Estimates, from a fitted model

Columns: ML-estimated band gap [eV]; ML-estimated thermal conductivity [W/(m K)]
Al0.8In0.2As0.76Sb0.24: 1.71 7.4
LuTa₂BiO₈: 3.48 1.53
RbCd₄P₃: 1.06 1.88
Cs1.2K1.8SiF7: 9.22 0.79
Sr2AlSbO6: 4.39 5.3
K₂CuGa₃Te₆: 1.06 0.90
Tb5AgSe8: 1.73 1.13
Rb₀.₀₈Li₁.₉₂ZnI₄: 4.46 0.80